Estimated by a model fitted to DFT

ML-estimated r2SCAN+rVV10 run on tetragonal ZrSiS (001)/tetragonal LaOF (100) stack (remark: this method failed a lab check: work of separation) finished: work of separation per unit area = 0.52 J m⁻²
ML-estimated r2SCAN+rVV10 run on Fm-3m Cu(111) on P63/mmc Pt2B(10-10) finished: work of separation per unit area = 3.26 J m⁻²
ML-estimated r2SCAN+rVV10 run on tetragonal GeO2 (110)/orthorhombic BaSiO3 (001) stack finished: work of separation per unit area = 0.74 J m⁻²
ML-estimated r2SCAN+rVV10 run on WC-type MoP (10-10)/cubic PtP2 (110) stack (remark: this method failed a lab check: work of separation) finished: work of separation per unit area = 1.85 J m⁻²
ML-estimated r2SCAN+rVV10 run on tetragonal MoO2 (100)/hexagonal LiPd (10-10) stack finished: work of separation per unit area = 1.41 J m⁻²
ML-estimated r2SCAN+rVV10 run on cubic RbCl (100)/tetragonal TeO2 (101) stack finished: work of separation per unit area = 0.4 J m⁻²
ML-estimated r2SCAN+rVV10 run on Pm-3m SrTiO3(100) on Fd-3m MgIn2S4(100) finished: work of separation per unit area = 0.63 J m⁻²
ML-estimated r2SCAN+rVV10 run on R-3c LaAlO3(11-20) on R3c BiAlO3(11-20) finished: work of separation per unit area = 3.66 J m⁻²
ML-estimated r2SCAN+rVV10 run on R-3m Bi3Se4(0001) on P-3m1 CaI2(0001) (remark: this method failed a lab check: work of separation) finished: work of separation per unit area = 0.23 J m⁻²
ML-estimated r2SCAN+rVV10 run on rhombohedral PdCoO2 (0001)/cubic Nb3Pt (111) stack finished: work of separation per unit area = 5.18 J m⁻²
ML-estimated r2SCAN+rVV10 run on orthorhombic OsP2 (101)/orthorhombic LaYO3 (100) stack finished: work of separation per unit area = 1.51 J m⁻²
ML-estimated r2SCAN+rVV10 run on Pm-3m TmAu(110) on Ibam SiSe2(010) (remark: this method failed a lab check: work of separation) finished: work of separation per unit area = 1.13 J m⁻²
ML-estimated r2SCAN+rVV10 run on tetragonal BaO2 (110)/tetragonal PtS (101) stack finished: work of separation per unit area = 0.84 J m⁻²
ML-estimated r2SCAN+rVV10 run on cubic YB12 (111)/orthorhombic Ge2ON2 (010) stack (remark: this method failed a lab check: work of separation) finished: work of separation per unit area = 3.02 J m⁻²
ML-estimated r2SCAN+rVV10 run on hexagonal NdGa2 (0001)/tetragonal CuBSe2 (110) stack (remark: this method failed a lab check: work of separation) finished: work of separation per unit area = 1.83 J m⁻²
ML-estimated r2SCAN+rVV10 run on fluorite-type NiSi2 (111)/hexagonal Hf3Al3C5 (0001) stack finished: work of separation per unit area = 2.7 J m⁻²
ML-estimated r2SCAN+rVV10 run on I41/amd Sn(100) on P-3m1 MgI2(01-11) (remark: this method failed a lab check: work of separation) finished: work of separation per unit area = 0.26 J m⁻²
ML-estimated r2SCAN+rVV10 run on hexagonal Cd (0001)/trigonal MgO2H2 (0001) stack (remark: this method failed a lab check: work of separation) finished: work of separation per unit area = 0.32 J m⁻²
ML-estimated r2SCAN+rVV10 run on CsCl-type ThTe (110)/cubic Nb3Sn (110) stack finished: work of separation per unit area = 2.69 J m⁻²
ML-estimated r2SCAN+rVV10 run on Pnma SrZrO3(101) on Fm-3m Li2S(110) finished: work of separation per unit area = 1.21 J m⁻²
ML-estimated r2SCAN+rVV10 run on CaFe2O4-type SrIn2O4 (001)/orthorhombic Ca2SiO4 (100) stack finished: work of separation per unit area = 1.14 J m⁻²
ML-estimated r2SCAN+rVV10 run on tetragonal FePt (001)/hexagonal LiPd (10-10) stack finished: work of separation per unit area = 3.82 J m⁻²
ML-estimated r2SCAN+rVV10 run on cubic ThN (100)/cubic TiRu (111) stack finished: work of separation per unit area = 3.28 J m⁻²
ML-estimated r2SCAN+rVV10 run on monoclinic CuAl (001)/cubic ScF3 (110) stack (remark: this method failed a lab check: work of separation) finished: work of separation per unit area = 0.8 J m⁻²